orthorhombic Cr2 Cu2 Pb4 S13 Sn3 (space group #71) (absolute temperature 300 K) was studied in ML-r2SCAN, where its lattice thermal diffusivity equals 0.50 mm²/s.